Machine-learning estimates, not calculations

ML-estimated HSE06 gives Al on Ge's site next to Na on Ge's site in germanium a binding energy evaluated at the valence band's top of 0.88 eV.
surrogate HSE gives the complex formed by interstitial vanadium and a substitutional lithium impurity at the gallium site in monoclinic InGaZnO₄ [No. 10] (ordered mixed crystal) a pairing energy for Fermi level at the conduction band minimum (> 0 is attractive) of 1.9 eV.
ML-estimated HSE06 gives a Zr vacancy defect next to a vanadium interstitial in monoclinic ZrO2 [P2_1/c, No. 14] a binding energy of the complex (v_Zr[4-] + vanadium_i[3+] -> (v_Zr-vanadium_i)[1-], > 0 is attractive) of 5.16 eV.
ML-HSE06 predicts that an interstitial Co atom adjacent to one Al atom in place of a host Mg atom in MgO [Fm-3m] has a pair binding energy (Al_Mg(+1) + Co_i(-1) → Al_Mg–Co_i(0)) of 0.87 eV.
surrogate HSE06 gives a nearest-neighbor pair of Pd replacing a Si atom and a Bi_Si substitution in silicon a reaction energy gain for Bi_Si(0) + Pd_Si(-1) → Bi_Si–Pd_Si(-1) of 0.79 eV.
ML-estimated HSE06 gives C on N's site next to Zn on Al's site in wurtzite AlN a pair binding energy (C_N(+1) + Zn_Al(+1) → C_N–Zn_Al(+2)) of 2.45 eV.
surrogate HSE06 predicts that the Ge_W-Sc_W pair in 2H-WS2 has a defect-pair binding energy for Ge_W(-1) + Sc_W(-1) → Ge_W–Sc_W(-2) of -0.15 eV.
ML-HSE06 gives the F_O-Na_Si complex in α-quartz SiO2 [P3221] a complex binding energy, F_O(+1) + Na_Si(-2) → F_O–Na_Si(-1) of 4.42 eV.
ML-predicted HSE06 predicts that a nearest-neighbor pair of copper on the zinc site and beryllium on the zinc site in wurtzite ZnO has a defect-pair binding energy for Be_Zn(0) + Cu_Zn(0) → Be_Zn–Cu_Zn(0) of 0.12 eV.
ML-predicted HSE06 predicts that boron on the hafnium site paired with a La_Hf substitution in m-HfO2 has an association energy for B_Hf(0) + La_Hf(-1) → B_Hf–La_Hf(-1) of 1.27 eV.
estimated HSE06 predicts that an In atom occupying a Ga site paired with a Zn_Ga substitution in β-Ga2O3 has a binding energy (positive if they attract) (In_Ga(0) + Zn_Ga(0) → In_Ga–Zn_Ga(0)) of 0.03 eV.
estimated HSE06 gives a complex of Hf in place of one Cu atom and a Na atom occupying a Cu site in cuprite Cu2O a complex binding energy for total charge -1 of 0.11 eV.
estimated HSE06 predicts that a nearest-neighbor pair of silicon at an oxygen site and substitutional aluminum on the cerium sublattice in ceria (CeO2) [Fm-3m] has an energy lowering upon pairing, Al_Ce(-1) + Si_O(0) → Al_Ce–Si_O(-1) of 1.71 eV.
surrogate HSE06 predicts that Hf on In's site next to Te on O's site in cubic In2O3 has a complex binding energy with E_F at the conduction band's bottom of 0 eV.
surrogate HSE06 predicts that the Ag_Ga-V_N complex in wurtzite GaN has a complex binding energy for total charge 0 of 2.26 eV.
surrogate HSE06 predicts that a complex of Mg occupying one C site and F occupying one Si site at nearest-neighbour separation in zinc-blende SiC has a binding energy of the complex formed via F_Si(+1) + Mg_C(0) → F_Si–Mg_C(+1) of 4.36 eV.
ML-predicted HSE06 gives the nearest-neighbour pair of the Al-on-Zn substitution and the Fe interstitial in zinc-blende ZnS a binding energy in the neutral charge state of 0.11 eV.
ML-HSE06 predicts that an extra, interstitial Cl atom next to a K interstitial in h-BN [P63/mmc] has a binding energy (attraction positive) for Cl_i(+1) + K_i(+1) → Cl_i–K_i(+2) of -0.64 eV.
ML-HSE06 gives substitutional phosphorus on the aluminum sublattice beside a C_Al substitution in rhombohedral LaAlO3 an equilibrium binding energy at the conduction band's bottom of 0.75 eV.
ML-predicted HSE06 gives one Mn atom in an interstitial position directly beside Li at a site normally held by Hf in HfZrO4 [Pc] (an ordered alloy) a binding energy, neutral complex from neutral partners of 7.44 eV.
ML-estimated HSE06 gives the K_Al-Mg_Al pair in zinc-blende AlAs [F-43m] a binding energy, neutral complex from neutral partners of 0.39 eV.
surrogate HSE06 gives substitutional Al on the C site immediately neighbouring substitutional Zn on the C site in C [Fd-3m] a binding energy at E_F = the conduction band's bottom of -2.86 eV.
ML-HSE06 predicts that interstitial C next to a Na atom at an interstitial site in zinc-blende ZnSe has a fixed-charge binding energy (q = 0) of 0.81 eV.
surrogate HSE06 predicts that a nearest-neighbor pair of a Ge atom occupying a Si site and C replacing a N atom in sinoite (Si2N2O) has a binding energy for C_N(-1) + Ge_Si(0) → C_N–Ge_Si(-1) of 0.35 eV.
ML-estimated HSE06 gives the C_Si-Y_Si complex in beta-Si3N4 [P63/m] a binding energy at E_F = the valence band's top of 1.45 eV.
ML-estimated HSE06 predicts that the Fe_Mo substitutional defect directly beside P at a site normally held by S in 2H-MoS2 [P63/mmc] has a binding energy (positive if they attract) (Fe_Mo(0) + P_S(-1) → Fe_Mo–P_S(-1)) of -0.03 eV.
estimated HSE06 gives C on Sn's site next to Nb on Sn's site in litharge-type SnO a neutral-state association energy of 0.31 eV.
ML-HSE06 gives a complex of F substituting for O and one Cr atom in an interstitial position at nearest-neighbour separation in θ-Al2O3 a binding energy (positive if they attract) (Fermi level at the conduction band's bottom) of 1.2 eV.
estimated HSE06 gives O occupying one P site immediately neighbouring the B_Ga substitutional defect in zinc-blende GaP an energy released by the reaction B_Ga(0) + O_P(+1) → B_Ga–O_P(+1) of 0.49 eV.
ML-estimated HSE06 gives the I-on-O substitution adjacent to N on the O sublattice in rutile SnO2 [P42/mnm] a binding energy (positive if they attract) (I_O(+1) + N_O(0) → I_O–N_O(+1)) of 0.26 eV.
ML-estimated HSE06 gives substitutional La on the Ga site next to La at a site normally held by Ga in zinc-blende GaAs [F-43m] a neutral complex dissociation energy of -0.07 eV.
ML-predicted HSE06 predicts that the In_La-Si_La pair in hexagonal La2O3 has a binding energy of the pair in charge state +2 of 0.35 eV.